# Predictions of a model fitted to DFT

ML-r2SCAN shifted to the HSE06 gap run on Cs4Te2H3Cl in I4/mmm finished: Abbe number Vd = 14.4